Values estimated by a neural network for real and hypothetical materials (not first-principles results).

| Crystal | Symmetry | Functional | Remark | Minimum lattice thermal conductivity [W/(m K)] |
|---|---|---|---|---|
| intermetallic Rh6Zn5Al | P2/m | ML-r2SCAN | probably metallic, and in good metals electrons carry most of the heat | 1.15 |
| yttrium nickel platinum silicide Y2NiPt4Si3 | P-4m2 | ML-r2SCAN | probably metallic, and in good metals electrons carry most of the heat | 0.681 |
| copper hafnium oxide Cu4HfO4 | P2/c | ML-r2SCAN | - | 0.812 |
| tantalum tungsten oxide TaWO5 | C2/c | ML-r2SCAN+U | - | 1.40 |
| Zr3GeAs5 | Pm | ML-r2SCAN | probably metallic, and in good metals electrons carry most of the heat | 0.91 |
| intermetallic HfNb2VSn8 | R3m | ML-r2SCAN+rVV10 | probably metallic, and in good metals electrons carry most of the heat | 0.682 |
| PtIrCu6Y9Dy | Pnma | ML-r2SCAN | probably metallic, and in good metals electrons carry most of the heat | 0.584 |
| platinum phosphide PtP4 | Ccce | ML-r2SCAN | probably metallic, and in good metals electrons carry most of the heat | 1.04 |
| intermetallic TiTa3Pt4 | P4/mmm | ML-r2SCAN | probably metallic, and in good metals electrons carry most of the heat | 0.88 |
| zinc gallium silicide Zn8Ga2Si | P63/m | ML-r2SCAN | probably metallic, and in good metals electrons carry most of the heat | 0.652 |
| Sc2Cu4AlGa3 | R-3m | ML-r2SCAN | probably metallic, and in good metals electrons carry most of the heat | 0.95 |
| CrTm2AsO8 | Cmmm | ML-r2SCAN+U | - | 1.47 |